Rough figures, taken from calculations and perturbed at random.

Using approximate r2SCAN, we find that the metastable charge-state transition level (-/2-) referenced to the VBM for a complex of a Ga dopant on an Al site and a Si dopant on an Al site in alpha-alumina (R-3c, rhombohedral) is about 7.54 eV.
Here the metastable charge-state transition level (+/0) referenced to the VBM for interstitial Cu in monoclinic HfO2 (P21/c) is given by approximate HSE06 as 4.6 eV.
The table lists the approximate r2SCAN metastable charge-state transition level (4+/3+) referenced to the VBM for a complex of a N dopant on an O site and a vacancy on the O sublattice in bixbyite indium oxide (remark: the host may rearrange around N_O–v_O(+4)) as -0.1 eV.
When C on O's site next to a vacancy of O in HfO2 (Pca21) is treated with approximate r2SCAN, the metastable charge-state transition level (-/2-) referenced to the VBM is 4.17 eV.
Evaluating the metastable charge-state transition level (5+/4+) referenced to the VBM for C on O's site next to Nb on Zr's site in monoclinic ZrO2 (P21/c) (remark: the host may rearrange around C_O–Nb_Zr(+5); C_O–Nb_Zr(+5) may not be converged) with approximate r2SCAN gives 1.80 eV.
With exchange and correlation described by approximate r2SCAN, the metastable charge-state transition level (2+/+) referenced to the VBM for O on N's site next to interstitial H in wurtzite GaN (P63mc) is 2.68 eV.
The entry for a complex of a Cl dopant on an O site and a Sr dopant on a Zr site in monoclinic zirconia (remark: Cl_O–Sr_Zr(+1) has rearranged away from the named sites; the host may rearrange around Cl_O–Sr_Zr(+1)) records the approximate r2SCAN metastable charge-state transition level (2+/+) referenced to the VBM as -0.2 eV.
The metastable charge-state transition level (+/0) referenced to the VBM for a complex of a Cl dopant on a Te site and an In dopant on a Cd site in cadmium telluride, according to approximate r2SCAN, is about 0.55 eV.
For a complex of a S dopant on an O site and a Zn dopant on a Ga site in monoclinic gallium oxide, the metastable charge-state transition level (2+/+) referenced to the VBM expected from approximate r2SCAN is 0.71 eV.
Property: metastable charge-state transition level (2+/+) referenced to the VBM; system: a complex of a C dopant on a N site and a Ga interstitial in gallium nitride; approximate HSE06 value: 2.99 eV.
The short answer is that the approximate HSE06 metastable charge-state transition level (3+/2+) referenced to the VBM for a complex of a C dopant on an O site and a Ti dopant on a Zr site in monoclinic zirconia (P21/c, monoclinic) is about 2.3 eV.
Turning to F on O's site next to a vacancy of Hf in HfO2 (Pca21) (remark: F_O–v_Hf can rearrange into a lower defect), the approximate r2SCAN metastable charge-state transition level (-/2-) referenced to the VBM amounts to 0.9 eV.
The value we adopt for the approximate HSE06 metastable charge-state transition level (0/-) referenced to the VBM of a complex of a Si dopant on a Hf site and an O interstitial in ferroelectric orthorhombic hafnium oxide is 2.6 eV.
